Estimates for ideal, clean interfaces

- orthorhombic KCuO2 (110) with a trigonal SiO2 (10-10) overlayer: ML-predicted r2SCAN+rVV10 work of separation 0.56 J/m²
- tetragonal CoSn2 (101) with a cubic ZrB12 (110) overlayer: ML-predicted r2SCAN+rVV10 work of separation 2.38 J/m²
- cubic Cu2O (110) with a tetragonal Mg2NF (001) overlayer: ML-predicted r2SCAN+rVV10 work of separation 1.85 J/m²
- orthorhombic YAlO3 (001) with a tetragonal IrO2 (100) overlayer: ML-predicted r2SCAN+rVV10 (remark: this method failed a lab check: work of separation) work of separation 3.46 J/m²
- spinel-type ZnAl2O4 (001)/CuPd (110) interface: ML-predicted r2SCAN+rVV10 (remark: this method failed a lab check: a work of adhesion's change between two substrates) work of separation 1.32 J/m²
- orthorhombic TiB (101) with a hexagonal Ti2GaN (0001) overlayer: ML-predicted r2SCAN+rVV10 work of separation 4.74 J/m²
- cubic KMgH3 (100) with an orthorhombic ZrGe (001) overlayer: ML-predicted r2SCAN+rVV10 (remark: this method failed a lab check: work of separation) work of separation 0.58 J/m²
- hexagonal Zr5Al3C (0001) with a hexagonal TaGe2 (0001) overlayer: ML-predicted r2SCAN+rVV10 work of separation 3.5 J/m²
- P4/nmm HfSiS(001) on Cmcm BaPd(111): ML-predicted r2SCAN+rVV10 work of separation 0.96 J/m²
- cubic TaN (100) with a tetragonal Pt2Si (100) overlayer: ML-predicted r2SCAN+rVV10 work of separation 2.56 J/m²
- cubic Ir (100) with a cubic ZrIr3 (110) overlayer: ML-predicted r2SCAN+rVV10 work of separation 5.94 J/m²
- cubic V3Sb (100) with a tetragonal Nb5Si3 (110) overlayer: ML-predicted r2SCAN+rVV10 work of separation 4.12 J/m²
- hexagonal Si3N4 (10-10) with a cubic CsF (100) overlayer: ML-predicted r2SCAN+rVV10 work of separation 1.36 J/m²
- rhombohedral BaGeF6 (10-10) with a tetragonal RbAlF4 (001) overlayer: ML-predicted r2SCAN+rVV10 work of separation 0.15 J/m²
- orthorhombic TaIrTe4 (001) with a rhombohedral Sb (01-15) overlayer: ML-predicted r2SCAN+rVV10 work of separation 0.26 J/m²
- rock salt-type KBr (001)/Au (001) interface: ML-predicted r2SCAN+rVV10 (remark: this method failed a lab check: a work of adhesion's change between two substrates) work of separation 0.48 J/m²